ML estimates for real and hypothetical materials

Mo6O15P (space group Pm) by ML-PBEsol => density of states at the Fermi level 0.213 per eV per atom
Ge3Sb3AsSe12 (space group P2_1/c) by ML-r2SCAN+rVV10 => predicted smallest direct gap including spin–orbit coupling (SOC) 1.26 eV
La4Sc5Ga5Ni2Rh6 (space group Im-3m) by ML-r²SCAN => σ_abs/V for a small spherical nanoparticle in water at λ = 400–700 nm 15.0 μm²/μm³
Ba3Sn2Sb2 (space group Immm) by ML-r2SCAN+rVV10 => density of states at the Fermi level 0.457 per eV per atom
La4Pt2P5 (space group P2/m) by ML-r²SCAN => average interband ε₂ between 800 and 2500 nm 15.2
AgPtPS2 (space group Cmc2_1) by ML-r²SCAN => vibrational free energy F_vib at T = 1000 K -350 meV atom⁻¹
Fr2PtH4 (space group I4/mmm) by ML-r2SCAN+rVV10 => formation enthalpy with spin-orbit coupling -0.36 eV/atom
Na2Sb2SiS6 (space group C2/m) by ML-r²SCAN => mean sound velocity vm 2.50 km/s
Cd5Te8Se3 (space group R-3) by ML-r2SCAN+rVV10 => width of the widest forbidden frequency range between phonon bands 5 cm-1
R-3 La4Ti3O12(10-14) on Fm-3m RbBr(100) by ML-r2SCAN+rVV10 => interface dipole potential step ΔV 0.52 eV
CuGeO2 (space group P6_3/mmc) by ML-HSE06 => sub-gap reflectivity R 0.165
BaSi2B2S8 (space group Pnma) by ML-r²SCAN => valence band DOS mass 4.3 m0